Estimates, from a fitted model

SnW3's room-temperature ML-estimated modulus of elasticity is 340 GPa. MoFe₂In₄'s room-temperature ML-estimated modulus of elasticity is 135 GPa. VFP's room-temperature ML-estimated modulus of elasticity is 170 GPa. Zr0.73Mn2.27's room-temperature ML-estimated modulus of elasticity is 190 GPa.